Values estimated by a neural network for known or invented materials (not calculations).

OsMnB$_2$ in Pnma, no. 62 was studied in ML-DFT-r2SCAN, where its shear modulus equals 148 GPa.

Within ML-r2SCAN+U, WInNiLiSe$_6$ in R3, no. 146 is found to have a shear modulus of 16.1 GPa.

Sn$_2$IrRu$_3$Pt$_2$ in P$\bar{1}$, no. 2 was studied in ML-DFT-r2SCAN, where its shear modulus equals 86 GPa.

Within ML-DFT-r2SCAN, In$_3$Zr$_2$Sc$_3$ in Pmmn, no. 59 is found to have a shear modulus of 43.9 GPa.

InZnLa$_2$ in Fm$\bar{3}$m, no. 225 was studied in ML-DFT-r2SCAN, where its shear modulus equals 23.2 GPa.

Ga$_3$RuLu in Pm$\bar{3}$m, no. 221 was studied in ML-DFT-r2SCAN, where its shear modulus equals 70 GPa.

Within ML-DFT-r2SCAN, GaZn$_4$AlLa$_4$ in Cmm2, no. 35 is found to have a shear modulus of 26.4 GPa.

Sc3Mg2Pt3 in P63/mcm was studied in ML-DFT-r2SCAN, where its shear modulus equals 31.0 GPa.

Within ML-r2SCAN+rVV10, Y4C3 in R-3m is found to have a shear modulus of 40.2 GPa.

Within ML-r2SCAN+rVV10, Ce$_2$Ca$_3$Ba$_5$Sb$_5$ in P1, no. 1 is found to have a shear modulus of 18.3 GPa.

In$_2$ZnTe$_3$I$_2$ in C2, no. 5 was studied in ML-r2SCAN+rVV10, where its shear modulus equals 10.9 GPa.

CrLaO4Cl in P21/c was studied in ML-r2SCAN+U, where its shear modulus equals 23.0 GPa.

TeAs7Se7N in I4/mmm was studied in ML-r2SCAN+rVV10, where its shear modulus equals 24.6 GPa.

RuVLaSi$_2$ in I$\bar{4}$m2, no. 119 was studied in ML-DFT-r2SCAN, where its shear modulus equals 65 GPa.

Nb$_3$TaN$_6$ in Pmc2$_1$, no. 26 was studied in ML-DFT-r2SCAN, where its shear modulus equals 176 GPa.

Within ML-DFT-r2SCAN, Mg$_2$B in R$\bar{3}$m, no. 166 is found to have a shear modulus of 45.8 GPa.

Na2Cu5Ge4O14 in P-1 was studied in ML-DFT-r2SCAN, where its shear modulus equals 35.4 GPa.

Within ML-r2SCAN+U, MoLu$_2$O$_6$ in P$\bar{1}$, no. 2 is found to have a shear modulus of 66 GPa.

Within ML-DFT-r2SCAN, CuFe2Ru in Immm is found to have a shear modulus of 75 GPa.

KZnVO4 in I-4 was studied in ML-DFT-r2SCAN, where its shear modulus equals 14.4 GPa.

Au$_5$Co$_8$In$_4$Zn$_{15}$ in P2$_1$, no. 4 was studied in ML-DFT-r2SCAN, where its shear modulus equals 40.5 GPa.

TlSr$_2$BaN$_3$ in P$\bar{6}$, no. 174 was studied in ML-DFT-r2SCAN, where its shear modulus equals 30.7 GPa.

K3Nb3HC2N9 in P-1 was studied in ML-DFT-r2SCAN, where its shear modulus equals 20.9 GPa.

Within ML-DFT-r2SCAN, Sr$_5$NaGe$_5$N$_2$ in Pmmn, no. 59 is found to have a shear modulus of 30.1 GPa.

HfK$_2$I$_2$Br$_4$ in I4/mmm, no. 139 was studied in ML-r2SCAN+rVV10, where its shear modulus equals 7.2 GPa.

Within ML-r2SCAN+U, Mn3CrSn2O12 in Immm is found to have a shear modulus of 107 GPa.

Within ML-DFT-r2SCAN, Ga$_3$AuMg$_2$ in P$\bar{6}$2c, no. 190 is found to have a shear modulus of 27.9 GPa.

C20H22N8Pd in P-1 was studied in ML-r2SCAN+rVV10, where its shear modulus equals 5.1 GPa.

Within ML-DFT-r2SCAN, Pd$_2$GaO$_4$ in P$\bar{1}$, no. 2 is found to have a shear modulus of 67 GPa.

Within ML-DFT-r2SCAN, Ta3CuGe2C in Fd-3m is found to have a shear modulus of 110 GPa.

Within ML-DFT-r2SCAN, TaZr$_{16}$Pb$_{15}$O$_{48}$ in P1, no. 1 is found to have a shear modulus of 53 GPa.

Lu2TiO5 in Ama2 was studied in ML-DFT-r2SCAN, where its shear modulus equals 63 GPa.